Estimates, from a fitted model

Columns: ML-estimated bandgap [eV]; ML-estimated bulk modulus B [GPa]; ML-estimated volume per atom [Å³]; ML-estimated enthalpy of formation [eV/atom]
SrSnV2O8 | 2.8 59 14.65 -2.5
Cs₂AgBiI₀.₁₂Br₅.₈₈ (Fm3̄m) | 2.2 23.6 36.3 -1.3
TlCe0.5Tb0.5Te2 | 0.9 31.4 34.4 -1.2
Rb₀.₁₅Tl₀.₈₅SbSe₂ | 1.1 23.8 29.4 -0.36
Ta₀.₁₅P₂.₈₅N₅ (Imm2) | 3.3 128 10.78 -0.39
Cu₂Hg₀.₀₆Cd₀.₉₄SnS₄ | 1.3 66 21.2 -0.52
CaTmAgSe₃ | 2.2 54 24.1 -1.6
Cs₀.₈Tl₀.₂I | 4.2 10.9 49.8 -1.5
Ba(ScSe₂)₂ | 1.7 58 25.7 -2.1
Y₂SnS₅ | 1.5 81 20.6 -1.7
Li0.9Cu0.1Cr5S8 | 1.0 80 17.33 -0.9
AlSb0.05Ta3.95Se8 | 0.19 91 21.3 -0.9
Lu₀.₉₆Eu₀.₀₄TaO₄ | 5.2 166 11.91 -3.5
Bi₂SI₁.₉₉Br₀.₀₁O₁₁ | 3.7 46.8 14.92 -0.9
As₂Be₂Eu | 1.0 65 18.59 -0.79
Ba₂Zn₃NiP₄ | 0.9 64 20.9 -0.8